# Predictions of a model fitted to DFT (not first-principles results)

Crystal; Space group; Case; Functional; Remark; Result
Li₂O–Ta₂O₅–Nb₂O₅ glass (42 mol% Li₂O, 37 mol% Ta₂O₅, 21 mol% Nb₂O₅); -; -; ML-r2SCAN+rVV10; a learned potential made the glass; energy of formation ΔE_f -2.83 eV/atom
Ga₂AsSb(001) covered by ErGa₂; -; -; ML-r2SCAN with HSE06 band edges; "this method failed a lab check; 4f levels left out"; n-type Schottky barrier height -0.05 eV
Fm3̄m sodium fluoride (100) with a R3̄m bismuth selenide (0001) overlayer; -; -; ML-r2SCAN+rVV10; this method failed a lab check; work of separation 0.20 J/m^2
CrIr₂O₇; No. 2; (120) facet; ML-r2SCAN+rVV10; -; specific surface energy 1.39 J/m^2
NpO₆PaTl₂; No. 139; -; ML-HSE06 hybrid DFT; -; predicted E_g 2.69 eV
HfIn₄P₂S₁₂Sc₂; No. 2; -; ML-vdW-DF3-opt2; -; predicted E_g 1.01 eV
c-BN(110) covered by rhenium trioxide; -; -; ML-r2SCAN meta-GGA; -; areal energy density of the interface -1.01 J/m^2
AcCu2AlO2Se2; P4mm; -; ML-r2SCAN meta-GGA; -; ε(0) 18.4
amorphous Sn₀.₈Si₀.₂O₂/ML tungsten disulfide; -; -; ML-r2SCAN with hybrid band edges; "a learned potential made the glass; this method failed a lab check"; ΔE_c (insulator relative to the semiconductor) -1.41 eV
C₆HfTa₇W; No. 156; -; ML-r2SCAN meta-GGA; -; bulk resistivity at room temperature 25.3 μΩ cm
amorphous alumina/Ca₃Ir interface, with 4.5 interfacial O atoms per nm²; -; -; ML-r2SCAN meta-GGA; a learned potential made the glass; ideal work of separation with unrelaxed surfaces 2.50 J/m^2
MnNi₉Ta₂; No. 123; -; ML-r2SCAN meta-GGA; -; Drude plasma energy ħΩ_p 2.15 eV
Ba₃Se₅Si; No. 140; -; ML-r2SCAN meta-GGA; -; elastic shear modulus 21.7 GPa
Gd₃I₄S₄Y; No. 129; Y self-interstitial (Yᵢ); ML-DD-RSH-CAM; further charges may be stable; (0/1+) donor level above the valence band 3.15 eV
CO₄Sr₂; No. 14; evaluated at temperature T = 300 K; ML-r2SCAN meta-GGA; -; isotopically pure lattice thermal conductivity 1.58 W/(m K)
iridium(111) on a Mo-terminated molybdenum monocarbide (0001) (tungsten carbide structure) substrate; -; -; ML-r2SCAN+rVV10; this method failed a lab check; work of separation 5.89 J/m^2
Rb2Nb(CN)4; Imma; (011) surface, from the bulk band edges; ML-HSE06 hybrid DFT; -; E_vac − E_VBM 4.58 eV
Ge₃₃Te₂₃Se₄₄ glass (at.%); -; -; ML-r2SCAN+D3; a learned potential made the glass; per-atom formation energy -0.09 eV/atom
BMnSi; No. 107; -; ML-r2SCAN meta-GGA; -; elastic shear modulus 213 GPa
Ag₂HfO₅Si; No. 129; -; ML-r2SCAN meta-GGA; -; effective mass (holes) 2.22 mₑ
Si₀.₈₃Ba₀.₁₃Ge₀.₀₄O₀.₈₆N₀.₆₇ glass; -; -; ML-r2SCAN with HSE06's shift; "a learned potential made the glass; this method failed a lab check"; predicted E_g (Tauc) 4.85 eV
Pd₄Pt₄Sb; No. 82; (112) facet; ML-RPBE; -; RPBE ΔE_ads(*O) 1.38 eV
aluminum antimonide (110) covered by RhPb₂; -; -; ML-r2SCAN with HSE06 band edges; this method failed a lab check; n-type Schottky barrier height 0.98 eV
zinc telluride/Zn₀.₅Mg₀.₅Te heterostructure, strained to GaSb (001); -; -; ML-HSE06 with spin–orbit coupling; this method failed a lab check; CBO (second layer relative to the first layer) 0.10 eV
In₀.₈₇₅Ga₀.₁₂₅P/Al₀.₈₁₂₅Ga₀.₁₈₇₅As₀.₅₆₂₅P₀.₄₃₇₅ heterostructure, strained to GaAs (001); -; -; ML-HSE06 with spin–orbit coupling; this method failed a lab check; VBO (first layer relative to the second layer) 0.25 eV
GaAs0.8125Sb0.1875/In0.5625Al0.25Ga0.1875As0.1875P0.8125 on GaAs(001); -; -; ML-HSE06 with spin–orbit coupling; this method failed a lab check; VBO (first layer relative to the second layer) 0.74 eV
La2NiAu3Ge4; P4mm; (104) surface; ML-r2SCAN meta-GGA; -; specific surface energy 0.94 J/m^2
Fe₈Os₃RuVZn₃; No. 25; (011) facet; ML-r2SCAN meta-GGA; -; specific surface energy 2.30 J/m^2
cadmium(0001) on a lanthanum oxychloride (001) (matlockite structure) substrate; -; -; ML-r2SCAN+rVV10; this method failed a lab check; work of separation 0.30 J/m^2
CsHO₅Si₂; No. 62; -; ML-GW (G₀W₀@r2SCAN); -; predicted E_g 8.52 eV
Cmc2₁ disilicon dinitride oxide (100) with a Pnma Ir₃Si₄(100) overlayer; -; -; ML-r2SCAN+rVV10; this method failed a lab check; work of separation 2.93 J/m^2
N₄SiTiZn₂; No. 4; (100) facet; ML-r2SCAN meta-GGA; -; specific surface energy 1.77 J/m^2